Estimates, from a fitted model

For each compound: ML-estimated band gap [eV]; ML-estimated Young modulus [GPa]; ML-estimated ΔH_f [eV/atom]; ML-estimated characteristic Debye temperature [K]
K6Na4Zn4CdS10 | 3.31, 38.8, -1.24, 265
Ga2GeNa2Se6 | 2.57, 31.1, -0.83, 189
Bi2ClInSe4 [C2/m] | 1.11, 45.9, -0.54, 176
Ni0.95Sr0.05SO4 | 4.43, 125, -1.56, 528
B2N4Sr3 | 3.49, 78, -1.22, 349
Sr2.97Mg0.03Bi4S9 | 1.08, 62, -1.10, 222
Ag4PbSe3 [P4/ncc] | 0.60, 37.4, -0.22, 146
K2Te0.7Se0.3Br6 | 2.04, 19.1, -1.07, 140
Cl4K6S [P4/mnc] | 4.15, 24.5, -1.95, 230
Cd3Sb6S10I | 1.72, 37.9, -0.41, 194
LiYTe2 | 1.91, 51, -1.49, 213
AlBi2KSn4Te10 | 0.51, 35.7, -0.39, 155
TmSb3O9 | 3.69, 209, -2.09, 470
Pt0.9Ir0.1O2 | 1.13, 205, -0.62, 371
WSe1.8Te0.2 | 1.50, 89, -0.57, 229
GaAs0.9N0.1 | 1.13, 116, -0.38, 346
RbLa0.97Nd0.03GeS4 | 3.41, 34.5, -1.53, 212
Hf0.4Cu0.18Bi0.6Se2 | 0.72, 48.7, -0.74, 174
Ba2MnV2S6O | 1.36, 45.0, -1.70, 237
Ba3Pd2S14Sm6 | 1.62, 85, -2.09, 269
Rb0.95Tb0.05V3S8 | 0.85, 33.6, -0.95, 228
O4Se4Y4Zr | 1.27, 116, -3.00, 321
Hg3Rb2Se4 | 1.95, 28.9, -0.68, 130
Pb0.9978Ba0.0022S | 0.40, 75, -0.51, 188
Ag1.25Li0.75In2SiSe6 | 1.96, 40.8, -0.63, 195
Bi1.56Sb0.44Se3 | 0.61, 42.9, -0.27, 169
O5Sc2Sr2 [Pbam] | 5.38, 166, -3.58, 480
HfPtSe3 | 0.89, 57, -0.99, 187
BaMg0.98Ca0.02BiF [P4/nmm] | 0.88, 58, -2.02, 231
Ca4O19Sr15 | 5.57, 150, -3.11, 447
HfBr4 (hafnium(IV) bromide) | 4.01, 17.1, -1.58, 118
LiSbPbS3 | 1.53, 38.4, -0.67, 201